Estimates, from a fitted model

# ML-estimated fundamental band gap [eV]
Cs$_{0.98}$Rb$_{0.02}$F: 9.83
Ce$_{1.94}$Y$_{0.06}$NCl$_3$: 3.20
Zn$_{0.96}$Cu$_{0.04}$O: 3.18
Ga$_{0.4}$In$_{0.6}$Se: 1.18
Nd$_{0.95}$Tb$_{0.05}$GaO$_3$: 4.74
Li$_4$GeSe$_4$: 2.57
Al$_{0.8}$B$_{0.2}$N: 5.91
Mg$_{0.9}$Ba$_{2.1}$N$_2$: 1.13
YAg(PO$_3$)$_2$: 4.61
SbBaFO$_2$: 3.53
orthorhombic Rh$_{0.8}$Ir$_{0.2}$AsS (#29): 1.36
KCaSb: 1.42
BrNi2O6Sb3: 2.62
V4Na2O11: 1.22
triclinic Rb$_2$Li$_6$Co$_{10}$O$_{19}$ (#2): 1.22
YAgGeS$_4$: 2.61
CrAg(AsS3)2: 1.29
Ca$_{2.96}$Y$_{1.04}$Bi$_3$: 0.26
SiGeS3: 2.71
Bi4Se7Zn: 0.65
Al$_{0.0924}$B$_{0.0276}$Ga$_{0.38}$In$_{0.5}$P: 1.95
Rb$_2$AgBiBr$_{5.59}$I$_{0.41}$: 2.15
Sn2Se3Cl2: 1.94
Na$_2$CdSn$_{0.95}$Ge$_{0.05}$S$_4$: 2.55